Surrogate-model predictions

- sinoite (Si$_2$N$_2$O), P–Ag complex (P$_{\mathrm{Si}}$–Ag$_{\mathrm{Si}}$): ML-HSE06 E$_b$ (isolated defects minus complex) for (Ag$_{\mathrm{Si}}$–P$_{\mathrm{Si}}$)$^{2-}$ from Ag$_{\mathrm{Si}}^{3-}$ + P$_{\mathrm{Si}}^{+}$ 2.45 eV
- α-quartz SiO$_2$, H–Sc complex (H$_{\mathrm{i}}$–Sc$_{\mathrm{Si}}$): ML-estimated HSE06 E$_b$ (isolated defects minus complex) for neutral pair from neutral constituents 6.08 eV